Properties predicted by machine learning for possibly hypothetical materials

Ga–Si–As–S glass (12 at.% Ga, 32 at.% Si, 4 at.% As and 52 at.% S)
functional: ML-r2SCAN+D3
remark: a learned potential made the glass
estimated gap without tail states: 2.18 eV

amorphous La60Al22Si18 oxide
functional: ML-HSE06 hybrid DFT
remark: a learned potential made the glass
estimated gap with tail states: 5.30 eV

amorphous La38Si37Al25 oxide
functional: ML-HSE06 hybrid DFT
remark: a learned potential made the glass
estimated gap with tail states: 5.62 eV

Mg0.41Al0.3Si0.29Ox glass
functional: ML-HSE06 hybrid DFT
remark: a learned potential made the glass
estimated gap with tail states: 5.20 eV

amorphous Mg61Se39 oxynitride with 30% N
functional: ML-HSE06 hybrid DFT
remark: a learned potential made the glass
estimated gap with tail states: 3.64 eV

As–Sb–Te glass (21 at.% As, 23 at.% Sb and 56 at.% Te)
functional: ML-r2SCAN+D3
remark: a learned potential made the glass
estimated gap without tail states: 0.96 eV

amorphous Si81La7Y6Al6 oxynitride with 5% N
functional: ML-HSE06 hybrid DFT
remark: a learned potential made the glass
estimated gap with tail states: 5.23 eV

amorphous Si85Sr15 oxide
functional: ML-HSE06 hybrid DFT
remark: a learned potential made the glass
estimated gap with tail states: 5.48 eV

Ge–As–Te–Se glass (11 at.% Ge, 18 at.% As, 26 at.% Te and 45 at.% Se)
functional: ML-HSE06 hybrid DFT
remark: a learned potential made the glass
estimated gap without tail states: 1.86 eV

Ga–Si–Te–S glass (25 at.% Ga, 14 at.% Si, 48 at.% Te and 13 at.% S)
functional: ML-r2SCAN+D3
remark: a learned potential made the glass
estimated gap without tail states: 1.45 eV

As–Se–S glass (34 at.% As, 10 at.% Se and 56 at.% S)
functional: ML-r2SCAN+D3
remark: a learned potential made the glass
estimated gap without tail states: 2.01 eV

silicon titanium oxynitride glass (Si0.88Ti0.12O1.24N0.507)
functional: ML-HSE06 hybrid DFT
remark: a learned potential made the glass
estimated gap with tail states: 3.17 eV

amorphous As27Ge17Ga11Te36Se9
functional: ML-HSE06 hybrid DFT
remark: a learned potential made the glass
estimated gap without tail states: 1.51 eV

Ge–Si–Te–Se glass (8 at.% Ge, 21 at.% Si, 18 at.% Te and 53 at.% Se)
functional: ML-HSE06 hybrid DFT
remark: a learned potential made the glass
estimated gap without tail states: 2.20 eV

amorphous As20Te80
functional: ML-r2SCAN+D3
remark: a learned potential made the glass
estimated gap without tail states: 0.88 eV

germanium yttrium oxynitride glass (Ge0.65Y0.35O0.97N0.57)
functional: ML-r2SCAN meta-GGA
remark: a learned potential made the glass
estimated gap with tail states: 2.96 eV

amorphous Ge23As18Ga3Te56
functional: ML-r2SCAN+D3
remark: a learned potential made the glass
estimated gap without tail states: 1.00 eV

silicon aluminum oxynitride glass (Si0.92Al0.08O1.789N0.114)
functional: ML-HSE06 hybrid DFT
remark: a learned potential made the glass
estimated gap with tail states: 5.56 eV

non-crystalline Y$_{17.7}$Al$_{13}$Si$_{8.6}$O$_{55.9}$N$_{4.9}$
functional: ML-HSE06 hybrid DFT
remark: a learned potential made the glass
estimated gap with tail states: 4.76 eV

Al0.43Si0.41La0.16Ox glass
functional: ML-r2SCAN meta-GGA
remark: a learned potential made the glass
estimated gap with tail states: 4.29 eV

Ga–S glass (7 at.% Ga and 93 at.% S)
functional: ML-r2SCAN+D3
remark: a learned potential made the glass
estimated gap without tail states: 2.11 eV

amorphous Sb58Al42 oxynitride with 22% N
functional: ML-r2SCAN meta-GGA
remark: a learned potential made the glass
estimated gap with tail states: 2.29 eV

As–S glass (49 at.% As and 51 at.% S)
functional: ML-HSE06 hybrid DFT
remark: a learned potential made the glass
estimated gap without tail states: 2.47 eV

tantalum germanium scandium oxynitride glass (Ta0.51Ge0.27Sc0.22O1.33N0.543)
functional: ML-HSE06 hybrid DFT
remark: a learned potential made the glass
estimated gap with tail states: 3.54 eV

silicon aluminum oxynitride glass (Si0.69Al0.31O1.435N0.273)
functional: ML-HSE06 hybrid DFT
remark: a learned potential made the glass
estimated gap with tail states: 4.97 eV

Si0.71Al0.21Sc0.08Ox glass
functional: ML-HSE06 hybrid DFT
remark: a learned potential made the glass
estimated gap with tail states: 5.78 eV

silicon aluminum scandium oxynitride glass (Si0.58Al0.35Sc0.07O0.952N0.559)
functional: ML-r2SCAN meta-GGA
remark: a learned potential made the glass
estimated gap with tail states: 3.11 eV

Si–Sb–Se–S glass (11 at.% Si, 19 at.% Sb, 60 at.% Se and 10 at.% S)
functional: ML-r2SCAN+D3
remark: a learned potential made the glass
estimated gap without tail states: 1.58 eV

silicon yttrium strontium oxynitride glass (Si0.59Y0.26Sr0.15O0.933N0.525)
functional: ML-r2SCAN meta-GGA
remark: a learned potential made the glass
estimated gap with tail states: 3.45 eV

Si0.45Mg0.41Sr0.14Ox glass
functional: ML-HSE06 hybrid DFT
remark: a learned potential made the glass
estimated gap with tail states: 5.36 eV

Ge–Si–Se–S glass (15 at.% Ge, 19 at.% Si, 33 at.% Se and 33 at.% S)
functional: ML-r2SCAN+D3
remark: a learned potential made the glass
estimated gap without tail states: 2.21 eV

Ga–Te–Se glass (19 at.% Ga, 56 at.% Te and 25 at.% Se)
functional: ML-HSE06 hybrid DFT
remark: a learned potential made the glass
estimated gap without tail states: 1.34 eV